Machine-learning estimates, not calculations

Crystal  Method  Remark  Work of separation [J/m²]
Pm-3m TiRu(111) on R-3m Bi(0001)  ML-predicted r2SCAN+rVV10  -  2.54
P4/mmm MnIr(112) on I4/mcm Ir3Si(101)  ML-predicted r2SCAN+rVV10  -  4.61
Rh(100) (Fm-3m) on a Pd3B(001) (Pnma) substrate  ML-predicted r2SCAN+rVV10  -  3.92
P6422 TaSi2(10-11) on F-43m BP(110)  ML-predicted r2SCAN+rVV10  this method failed a lab check: work of separation  2.35
CdBr2(0001) (P63mc) [4H polytype] on a ZnS(111)A (F-43m) substrate  ML-predicted r2SCAN+rVV10  -  0.23
CaHI(001) (P4/nmm) on a MgS(100) (Fm-3m) substrate  ML-predicted r2SCAN+rVV10  -  0.21
Pd3S(001) (Cmcm) on a CeO2(110) (Fm-3m) substrate  ML-predicted r2SCAN+rVV10  this method failed a lab check: work of separation  1.52
PdHg(101) (P4/mmm) on a ScAlN2(100) (Pmc21) [wurtzite (11-20)] substrate  ML-predicted r2SCAN+rVV10  this method failed a lab check: work of separation  1.32
Mo(100) (Im-3m) on a Cr3C(010) (Pnma) substrate  ML-predicted r2SCAN+rVV10  -  5.95
Gd2BiO2(103) (I4/mmm) on a W(110) (Im-3m) substrate  ML-predicted r2SCAN+rVV10  -  2.53
Fd-3m TiW(111) [bcc (111)] on Pm-3m LaSn3(111)  ML-predicted r2SCAN+rVV10  -  2.59
Pd(100) (Fm-3m) on a BaMg2As2(10-11) (P-3m1) substrate  ML-predicted r2SCAN+rVV10  this method failed a lab check: work of separation  1.95
La(0001) (P63/mmc) on a Nb2AlC(0001) (P63/mmc) substrate  ML-predicted r2SCAN+rVV10  -  3.08
GaN(10-10) (P63mc) on a GdVO4(110) (I41/amd) substrate  ML-predicted r2SCAN+rVV10  -  1.08
MnO2(110) (P42/mnm) on a Ga2O3(100) (C2/m) substrate  ML-predicted r2SCAN+rVV10  -  0.89
Fm-3m VN(100) on Immm CsS(101)  ML-predicted r2SCAN+rVV10  this method failed a lab check: work of separation  0.53
GeO2(100) (P42/mnm) on a SrTiO3(100) (Pm-3m) substrate  ML-predicted r2SCAN+rVV10  -  0.93
ScRh3(100) (Pm-3m) on a ThTe(111) (Pm-3m) substrate  ML-predicted r2SCAN+rVV10  -  4.28
ScGe(010) (Cmcm) on a Zr3Ge(100) (P42/n) substrate  ML-predicted r2SCAN+rVV10  -  2.58
SrGa4(112) (I4/mmm) on a PbTiO3(100) (Pm-3m) substrate  ML-predicted r2SCAN+rVV10  this method failed a lab check: work of separation  1.01
NaYS2(0001) (R-3m) on a BaTiSi3O9(0001) (P-6c2) substrate  ML-predicted r2SCAN+rVV10  -  0.9
K2PdCl4(001) (P4/mmm) on a NaH(100) (Fm-3m) substrate  ML-predicted r2SCAN+rVV10  -  0.23
CuAu(110) (P4/mmm) on a VB2(10-12) (P6/mmm) substrate  ML-predicted r2SCAN+rVV10  -  3.32
Mo3B2(201) (P4/mbm) on a RuAl(110) (Pm-3m) substrate  ML-predicted r2SCAN+rVV10  -  5.14
Ni3Se2(01-12) (R32) on a ZnSnAs2(110) (I-42d) substrate  ML-predicted r2SCAN+rVV10  this method failed a lab check: work of separation  1.26
K(110) on HfSi2(111) (C49 structure)  ML-predicted r2SCAN+rVV10  this method has passed no lab check, and failed one on pairs that react  1.11
Ir(001) on V-terminated 211 MAX-type V2AlC(0001)  ML-predicted r2SCAN+rVV10  this method has passed no lab check, and failed one on pairs that react  6.6
Ti5Si3(10-10) (P63/mcm) on a BaZrO3(110) (Pm-3m) substrate  ML-predicted r2SCAN+rVV10  this method failed a lab check: work of separation  2.31
Ccce AuSn4(001) on Fm-3m Al(100)  ML-predicted r2SCAN+rVV10  -  1.16
TiAlN2(110) (P4/mmm) [rock salt (100)] on a SrO(100) (Fm-3m) substrate  ML-predicted r2SCAN+rVV10  this method failed a lab check: work of separation  0.76
I4/mmm In(110) on Fm-3m SrTe(100)  ML-predicted r2SCAN+rVV10  this method failed a lab check: work of separation  0.47
ScNiSb(100) (F-43m) on a SrZrO3(110) (Pm-3m) substrate  ML-predicted r2SCAN+rVV10  -  1.4